Surrogate-model predictions for possibly hypothetical materials (not simulated directly).

| compound | space group | system | theory | remark | result |
|---|---|---|---|---|---|
| orthorhombic MnP(001) | Pnma, orthorhombic | - | ML-r2SCAN | - | work function 4.96 eV |
| orthorhombic Sr2Ca3Ni15Sn10 | Pmm2, orthorhombic | - | ML-r2SCAN | - | bulk modulus 88 GPa |
| triclinic Tl3SiTe3 | P-1, triclinic | Te-on-Si antisite (Te_Si) | ML-r2SCAN with HSE06 band edges | further charges may be stable | transition level above valence band (+1/0) 0.34 eV |
| tetragonal HfZrO4 | P-4m2, tetragonal | F dopant on an O site (F_O), defect formation energy minimized over growth conditions | ML-r2SCAN with HSE06 band edges | further charges may be stable | formation energy with Fermi level in mid gap -1.61 eV |
| cubic Nb(110)/cubic InAs(110) stack | - | - | ML-r2SCAN+rVV10 with HSE06 band edges | this method failed a lab check | electron barrier -0.47 eV |
| a-BNH (atomic ratio B:N:H = 62:11:27, mass density 2.226 g cm⁻³) | - | - | ML-r2SCAN | a learned potential made the glass | static dielectric constant 10.1 |
| (P,Zr)Ox-inserted amorphous SiO2/HfO2 at a cation dose of 3.6×10¹⁴ cm⁻² (50% P, 50% Zr) | - | - | ML-r2SCAN | a learned potential made the glass; this method failed a lab check; the HfO2 is largely crystalline | threshold shift -0.293 V |
| Ti3WN6 | Cmc21 | - | ML-r2SCAN | - | predicted band gap 1.24 eV |